MnSn3PdRu4Au3 in R-3m
functional: ML-r2SCAN meta-GGA
predicted energy band gap: 0.00 eV

NaLaSe2 in R-3m
functional: ML-r²SCAN+rVV10
predicted energy band gap: 2.42 eV